Properties predicted by machine learning for materials that may not exist (not calculations)

Formula & Space group & Functional & K0 [GPa] \\
\hline
tetragonal SrCrNaAs2 & I-4m2 & ML-r2SCAN & 43.6 \\
tetragonal KCs2PS4 & I-42m & ML-r²SCAN+rVV10 & 20.6 \\
monoclinic Ta2CoGa2 & C2/m & ML-r2SCAN & 187 \\
monoclinic MnTaRuO6 & P21 & ML-r²SCAN+U & 190 \\
tetragonal Hf3Ti3Ge6Bi2As3Se3 & P4/nmm & ML-r²SCAN+rVV10 & 90 \\
tetragonal Cd4SeS3 & I-42m & ML-r2SCAN & 58 \\
Cs3NaV4Cl12 & P-1 & ML-r²SCAN+rVV10 & 23.6 \\
cubic Mg6Zn16N & Im-3m & ML-r2SCAN & 75 \\
monoclinic SbP & P2/m & ML-r²SCAN+rVV10 & 32.2 \\
tetragonal ZnCrTiSe3S & P4/mmm & ML-r²SCAN+rVV10 & 81 \\
trigonal GeSi8C9 & P31m & ML-r²SCAN+rVV10 & 227 \\
La9YAl2Pd6Rh & I-4m2 & ML-r2SCAN & 61 \\
orthorhombic DyCrNi3SnO9 & Imm2 & ML-r²SCAN+U & 179 \\
orthorhombic Ca2Nb2NiSn4O16 & Pmm2 & ML-r2SCAN & 167 \\
triclinic C8H4O8Ba2 & P-1 & ML-r²SCAN+rVV10 & 40.8 \\
FeCu4Zn & Cmmm & ML-r2SCAN & 153 \\